1. Os2Si3 (osmium sesquisilicide) [Pbcn, No. 60], Ge_{Si}, in the growth that favours it most: ML-r2SCAN with HSE06 band edges (remark: further charges may be stable) formation energy with Fermi level in mid gap 0.13 eV